formula	theory	remark	interfacial work of separation [J m-2]
BL Mg3S4	ML-r²SCAN+rVV10	this method failed a lab check	0.332
BL GaPbTe	ML-r²SCAN+rVV10	this method failed a lab check	0.263